Surrogate-model predictions

Q: What does surrogate HSE06 hybrid DFT give for an yttrium–tellurium defect pair (YZr–TeO) in HZO [#7] (ordered mixed crystal) (remark: shallow levels aren't counted)?
A: The (7+/5+) thermodynamic transition level above the valence band edge is 0.67 eV.

Task: estimate the surrogate HSE06 hybrid DFT result for a carbon–yttrium defect pair (C_i–Y_Si) in hafnon (hafnium silicate) (remark: shallow levels aren't counted).
Answer: (2-/3-) thermodynamic transition level above the valence band edge 5.25 eV